Surrogate-model predictions for materials that may not exist

* ordered Al0.4Ga0.6 (space group No. 164), (Ga_Al + Al_Ga) defect complex, charge: 0: ML-DFT-r2SCAN energy to exchange two nearby atoms 0.1 eV
* ordered Hf0.25Zr0.75Mo0.75W0.25O5 (space group No. 2), (W_Hf + Hf_W) defect complex, charge: 0: ML-DFT-r2SCAN energy to exchange two nearby atoms 2.6 eV
* Li15ReTc2N12 (space group No. 1), (Tc_Li + Li_Tc) defect complex, charge: 0: ML-DFT-r2SCAN energy to exchange two nearby atoms 3.7 eV
* Bi3In5S12 (space group C2/m), In and Bi on each other's sites, charge: 0: ML-r²SCAN+rVV10 energy to exchange two nearby atoms 0.9 eV
* PtP (space group I41md), Pt and P on each other's sites, charge: 0: ML-DFT-r2SCAN energy to exchange two nearby atoms 2.5 eV
* ZnInGaSe2S2 (space group No. 1), (S_Ga + Ga_S) defect complex, charge: 0: ML-r²SCAN+rVV10 energy to exchange two nearby atoms 4.8 eV
* Na3In2GaSb4 (space group No. 12), (In_Ga + Ga_In) defect complex, charge: 0: ML-r²SCAN+rVV10 energy to exchange two nearby atoms 0.0 eV
* KMg2PTe (space group No. 12), (Te_K + K_Te) defect complex, charge: 0: ML-DFT-r2SCAN energy to exchange two nearby atoms 3.8 eV
* La2V2Ge3 (space group No. 6), one lanthanum and one vanadium atom with their lattice sites swapped, charge: 0: ML-DFT-r2SCAN energy to exchange two nearby atoms 2.5 eV
* TmMn4Al8 (space group No. 139), (Tm_Al + Al_Tm) defect complex, charge: 0: ML-DFT-r2SCAN energy to exchange two nearby atoms 2.3 eV
* EuRb5 (space group No. 191), (Eu_Rb + Rb_Eu) defect complex, charge: 0: ML-DFT-r2SCAN energy to exchange two nearby atoms 0.2 eV
* Ba2BiScS5 (space group No. 36), (Bi_Sc + Sc_Bi) defect complex, charge: 0: ML-r²SCAN+rVV10 energy to exchange two nearby atoms 0.4 eV
* Mn4SO3 (space group No. 2), (S_Mn + Mn_S) defect complex, charge: 0: ML-r²SCAN+rVV10 energy to exchange two nearby atoms 5.1 eV
* Zr2Nb7Pb (space group P4/mmm), Pb and Nb on each other's sites, charge: 0: ML-DFT-r2SCAN energy to exchange two nearby atoms 0.4 eV
* Hg3Te2S (space group Cc), Te and Hg on each other's sites, charge: 0: ML-r²SCAN+rVV10 energy to exchange two nearby atoms 2.4 eV
* BaAu3In3 (space group No. 59), (Au_In + In_Au) defect complex, charge: 0: ML-DFT-r2SCAN energy to exchange two nearby atoms 0.6 eV
* NaLiMn(CO3)(PO4) (space group P21), C and Mn on each other's sites, charge: 0: ML-r²SCAN+U energy to exchange two nearby atoms 2.6 eV
* YGaSn (space group No. 62), (Ga_Sn + Sn_Ga) defect complex, charge: 0: ML-DFT-r2SCAN energy to exchange two nearby atoms 0.4 eV
* PbMo2O8 (space group No. 15), (Pb_Mo + Mo_Pb) defect complex, charge: 0: ML-DFT-r2SCAN energy to exchange two nearby atoms 3.1 eV
* In3C2 (space group No. 11), (In_C + C_In) defect complex, charge: 0: ML-DFT-r2SCAN energy to exchange two nearby atoms 3.5 eV
* LaPd5 (space group No. 191), (La_Pd + Pd_La) defect complex, charge: 0: ML-DFT-r2SCAN energy to exchange two nearby atoms 2.9 eV
* La8Bi3SbPd4 (space group No. 62), (Bi_Pd + Pd_Bi) defect complex, charge: 0: ML-r²SCAN+rVV10 energy to exchange two nearby atoms 1.4 eV
* NaAgSn2F12 (space group No. 81), (Ag_Sn + Sn_Ag) defect complex, charge: 0: ML-DFT-r2SCAN energy to exchange two nearby atoms 1.6 eV
* scandium monosilicate (Sc2SiO5) (space group No. 15), (Si_Sc + Sc_Si) defect complex, charge: 0: ML-DFT-r2SCAN energy to exchange two nearby atoms 3.1 eV